Estimated by a model fitted to DFT

## zinc-blende InP (space group F-43m), Li interstitial beside an In vacancy
ML-estimated HSE06 results
remark: shallow levels aren't counted
thermodynamic charge transition level (+1/0) from the valence band: 0.18 eV

## cassiterite (SnO2), interstitial Li in the first coordination shell of an extra Ni atom between lattice sites
ML-estimated HSE06 results
remark: shallow levels aren't counted
location of ε(+3/+2) above the valence band edge: 1.57 eV

## 4H-SiC, nearest-neighbor pair of a Co atom at an interstitial site and Ta in place of one Si atom
ML-HSE06 results
remark: shallow levels aren't counted
+1/0 level relative to the VBM: 2.05 eV

## wurtzite ZnO, Y on the Zn sublattice paired with the N-on-O substitution at nearest-neighbour distance
ML-estimated HSE06 results
remark: shallow levels aren't counted
+4/+1 level relative to the VBM: 0 eV

## bulk hexagonal BN, 1NN complex of a single Ca atom replacing B with B on the N sublattice
estimated HSE06 results
remark: shallow levels aren't counted
-1/-2 thermodynamic level (from VBM): 4.77 eV

## α-Al2O3, germanium atom occupying an aluminum site next to oxygen replacing an aluminum atom
estimated HSE06 results
remark: shallow levels aren't counted
location of ε(-3/-4) above the valence band edge: 6.2 eV

## α-quartz SiO2, one Na atom in place of a host Si atom immediately neighbouring the P-on-Si substitution
estimated HSE06 results
remark: shallow levels aren't counted
thermodynamic charge transition level (-1/-2) from the valence band: 3.31 eV

## beta-Si3N4, Ca in place of one Si atom paired with a Be_i interstitial
ML-estimated HSE06 results
remark: shallow levels aren't counted
0/-2 ionization level above the VBM: 4.85 eV

## hexagonal La2O3, complex of a Br_O substitution and W at a La site
ML-predicted HSE06 results
remark: shallow levels aren't counted
ε(+1/0) above the valence band maximum: 4.24 eV

## baddeleyite (ZrO2), Sb_Zr-Y_Zr complex
surrogate HSE06 results
remark: shallow levels aren't counted
energy of the 0/-2 transition above the valence band top: 3.76 eV

## wurtzite GaN, nearest-neighbour configuration of Te occupying one N site and a single B atom replacing Ga
estimated HSE06 results
remark: shallow levels aren't counted
transition level above valence band (+3/+2): 0.09 eV

## molybdenite (MoS2) (space group P63/mmc), Fe on Mo's site next to Mg on Mo's site
surrogate HSE06 results
remark: shallow levels aren't counted
transition level above valence band (-2/-3): 1.04 eV

## HfZrO4 (space group Pc), C on O's site next to interstitial Li, an ordered alloy
ML-HSE06 results
remark: shallow levels aren't counted
-1/-3 ionization level above the VBM: 5.51 eV

## bixbyite In2O3, Lu_In-Cu_i complex
estimated HSE06 results
remark: shallow levels aren't counted
ε(+2/+1) above the valence band maximum: 1.47 eV

## rutile GeO2 (space group P42/mnm), Al on the Ge site next to a Cr_i interstitial
ML-estimated HSE06 results
remark: shallow levels aren't counted
(+2/+1) level measured from the valence band maximum: 1.8 eV

## zinc-blende GaP (space group F-43m), W on Ga's site next to interstitial F
ML-predicted HSE06 results
remark: shallow levels aren't counted
E(0/-1) − E_VBM: 1.8 eV